Li$_{6}$HfTi$_{25}$Sb$_{5}$ [#156] | ML-DFT-r2SCAN | bulk modulus 90 GPa
Na$_{4}$O$_{7}$ [#2] | ML-DFT-r2SCAN | bulk modulus 31.5 GPa